Estimates for ideal, clean interfaces

## Na(110) in contact with Ta-terminated Ta2N(10−11)
ML-estimated r2SCAN+rVV10 results
remark: this method has passed no lab check, and failed one on pairs that react
work of separation: 1.59 J/m²

## kagome CoSn(0001) grown on monoclinic Pt5Se4(001)
ML-estimated r2SCAN+rVV10 results
work of separation: 2.02 J/m²